crystal & symmetry & system & functional & remark & result \\
\hline
Y-Ir-In compound Y3Ir2In4 & No. 174 & - & ML-r2SCAN & - & opaque-surface solar absorptance α_sol 45.8 % \\
Rh12Pd2GaMn3Mg6 & No. 1 & - & ML-r2SCAN & - & Fermi-surface rms average of vF 2.69 ×10⁵ m/s \\
clinopyroxene MnCaGe2O6 & - & - & ML-r2SCAN+U & - & arithmetic mean of the phonon frequencies 372 cm⁻¹ \\
Ca-Pt-Zn compound Ca2PtZn3 & No. 194 & - & ML-r2SCAN & - & ρλ along the worst axis 15.8 ×10⁻¹⁶ Ω m² \\
Pmmn Cu3Sn(001)/P6_3/mmc Er(0001) junction & - & - & ML-r2SCAN+rVV10 & - & ΔΦ (film relative to the substrate) 1.16 eV \\
CaLaAsS & R3m & - & ML-r2SCAN+rVV10 and r2SCAN & - & average energy of the polar longitudinal-optic modes 31.8 meV \\
Y6ReBi2 & P-62m & - & ML-r2SCAN+rVV10 & - & DOS spin polarization at EF 11 % \\
potassium thallium technetium chloride KTlTcCl6 & No. 163 & - & ML-r2SCAN+rVV10 & - & E_coh 3.33 eV per atom \\
Rb2Cu2TeS & Pnma & - & ML-r2SCAN shifted to the HSE06 gap & - & optical birefringence at 589 nm 0.48 \\
titanium nickel molybdenum oxide TiNi4Mo2O9 & No. 160 & - & ML-r2SCAN & - & min(E_non-FM) − EFM -113 meV per magnetic atom \\
MgCa4Si2N6 & No. 70 & interstitial H, in the growth that favours it most & ML-r2SCAN with HSE06 band edges & further charges may be stable & defect formation energy at the valence band maximum (q = +1) -0.67 eV \\
Co4Sc2SiB & No. 123 & - & ML-r2SCAN & - & magnitude of the spin polarisation of the Fermi-level density of states 0.4 % \\
PtIr3Ni2Co11Nb6 & No. 129 & - & ML-PBEsol & - & modulus of elasticity 309 GPa \\
Ca5AuTe4 & P4/mmm & - & ML-r2SCAN & - & DOS at the Fermi level 0.242 per eV per atom \\
Cu2In8CaSr3Ge2 & No. 12 & - & ML-r2SCAN & - & volume 25.7 Å³/atom \\
Co-Ga-Bi compound CoGaBi & No. 216 & - & ML-r2SCAN & - & opaque-surface solar absorptance α_sol 40.6 % \\
manganese copper fluoride MnCuF6 & No. 2 & - & ML-r2SCAN+U & - & log-log slope of magnetic moment versus volume 0.06 \\
Si4C2S & No. 63 & - & ML-r2SCAN & - & real dielectric function ε1(633 nm) 7.7 \\
lithium thallium rhodium fluoride Li3Tl2RhF12 & No. 2 & - & ML-r2SCAN+SOC & - & r²SCAN energy gap with spin-orbit interaction 1.07 eV \\
clinopyroxene CrLiGe2O6 & No. 14 & - & ML-r2SCAN+U shifted to the HSE06 gap & - & direct-transition absorption coefficient α(589 nm) 0.0 per μm \\
Ba-Au-Bi compound BaAu2Bi2 & No. 139 & - & ML-r2SCAN+rVV10 & - & bandwidth of hyperbolic dispersion 0.266 eV \\
Sm-Sc-Au-Al compound Sm2ScAu4Al3 & No. 115 & - & ML-r2SCAN & - & interband contribution to ε2 at 1 eV 32.8 \\
cesium aluminum bromide CsAl3Br8 & No. 72 & - & ML-r2SCAN+rVV10 shifted to the HSE06 gap & - & birefringence in the long-wavelength limit 0.0192 \\
strontium hafnium nitride SrHfN2 & No. 166 & (10-17) surface & ML-r2SCAN & - & mean tensile surface stress (τ11 + τ22)/2 1.24 N/m \\